Properties predicted by machine learning for known or invented materials (not first-principles results)

With ML-r2SCAN, we obtain for Zn3IrY4 in Pmmm a G-modulus of 39.0 GPa.

With ML-r2SCAN, we obtain for Ga5SbSe in P4/mmm a predicted electronic band gap of 0.00 eV.

With ML-r²SCAN+rVV10 with HSE06 band edges, we obtain for a Si3Ge(112) [diamond structure (110)]/cubic LaAlO3(110) junction, coincidence cell 2 a band offset VBM(film) − VBM(substrate) of 4.24 eV.

With an ML model of a learned potential, we obtain for amorphous Al40Y32La24As4 oxide a volumetric mass density of 4.66 g/cm³.

With ML-HSE06, we obtain for a neutral O vacancy in Rb2Sb2WTeO12 in C2/m (O-rich) a defect formation enthalpy ΔHf of 2.30 eV.

With ML-r²SCAN+rVV10, we obtain for YNi2(100) deposited on TiSi2(001) (Fddd), coincidence cell 2 (remark: this method failed a lab check) a work of separation of 3.56 J/m^2.

Calculations on a (010)-oriented surface of IrRb2I5 in Pnma with ML-r²SCAN+rVV10 yield a γ_surf of 0.21 J/m^2.

With ML-r²SCAN+rVV10, we obtain for Re(0001)/BeAl2O4(100) (olivine structure) (remark: this method failed a lab check) a work of separation of 1.69 J/m^2.

With ML-r2SCAN, we obtain for GaGe2Si4As in R3m (temperature: 300) a mean κ_lat at 300 K with no phonon–isotope scattering (r2SCAN phonon BTE) of 60 W m-1 K-1.

With ML-r2SCAN, we obtain for a dilute Ga dopant in copper (Cu) an E_sol relative to the pure solute element of -0.45 eV.

With ML-r²SCAN+U, we obtain for ScU3SO7 in C2 an average electron effective mass of 9.6 mₑ.

Calculations on Al2Pt(CN)4 in P21/c with ML-r2SCAN yield an average electron effective mass of 0.78 mₑ.

Calculations on Pm on Li's site in Li6NBr3 in Ibca with ML-DD-RSH-CAM (remark: further charges may be stable; 4f levels left out) yield a (0/+) thermodynamic transition level above the valence band edge of 3.99 eV.

With ML-r²SCAN+rVV10 with HSE06 band edges, we obtain for RhTe(10-11) deposited on Na3P(10-10), coincidence cell 3 (remark: this method failed a lab check) a Schottky barrier to the conduction band of 0.33 eV.

Calculations on GdBS3 in Pna21 (temperature: 300 K) with ML-r2SCAN yield an isotopically pure lattice thermal conductivity of 1.85 W m-1 K-1.

With ML-r²SCAN+rVV10 with HSE06 band edges, we obtain for P-3m1 Ag2F(01-11) on P4/nmm WO3(001) (remark: this method failed a lab check) a Schottky barrier to the conduction band of -0.57 eV.

With ML-r²SCAN with HSE06 band edges, we obtain for Si_Ga in Ga7BN8 in Cm (remark: further charges may be stable) a (0/+) thermodynamic transition level above the valence band edge of 3.40 eV.

With ML-r²SCAN+rVV10, we obtain for a-Se-Te-Ge (32 at.% Te and 12 at.% Ge, balance Se) (remark: a learned potential made the glass) a formation energy of -0.01 eV atom⁻¹.

With ML-HSE06 with spin–orbit coupling, we obtain for an AlSb0.9375P0.0625/Ga0.5Al0.5Sb heterostructure on InP(001) (remark: this method failed a lab check) a band offset CBM(second layer) − CBM(first layer) of 0.06 eV.

With ML-r2SCAN, we obtain for Ca3Y2Cd3In2Ga4 in P-42m a bulk modulus B0 of 55 GPa.

With ML-HSE06, we obtain for the (20-1) surface of BaGd9S6N3O4 in Pm (from the bulk band edges) an E_vac − E_VBM of 5.08 eV.

With ML-r²SCAN+rVV10, we obtain for AgMg(110)/GaN(11−20) (wurtzite structure) (remark: this method failed a lab check) a work of separation of 1.57 J/m^2.

With ML-HSE06, we obtain for Be3NF3 in I4/mmm a predicted electronic band gap of 6.20 eV.

With ML-HSE06, we obtain for a (110)-oriented surface of zinc telluride (ZnTe) (from the bulk band edges) an E_vac − E_VBM of 5.63 eV.

Calculations on PtY2BaO5 in P4/mbm with ML-r2SCAN yield a static k value of 24.2.

Calculations on Pb(001)/Ti-terminated Ti5Si3(0001) (Mn5Si3 structure) with ML-r²SCAN+rVV10 (remark: this method failed a lab check) yield a work of separation of 1.85 J/m^2.

With ML-r2SCAN, we obtain for PdWFe2Os2Mn2 in I-42d a bulk modulus B0 of 203 GPa.

With ML-r²SCAN+rVV10, we obtain for I41md TaP(001) on P4/mmm TiAlN2(001) [rock salt (100)] (remark: this method failed a lab check) a work of separation of 3.44 J/m^2.

With ML-r2SCAN, we obtain for Nb3Os on H-terminated diamond(001) an interface energy E_int of 2.90 J/m^2.

With an ML model of a dielectric-dependent hybrid with spin–orbit coupling, we obtain for β-Al0.75Ga1.25O3/β-In0.25Ga1.75O3 on β-AlGaO3(−201) (remark: this method failed a lab check) a band offset VBM(first layer) − VBM(second layer) of -0.33 eV.

Calculations on Al2O3 with an IrSr metal gate with ML-r2SCAN (remark: a learned potential made the glass) yield an unrelaxed W_sep of 1.94 J/m^2.

Calculations on amorphous Ga37Sb15Ge16Te32 with ML-r2SCAN (remark: a learned potential made the glass) yield a static dielectric constant of 21.4.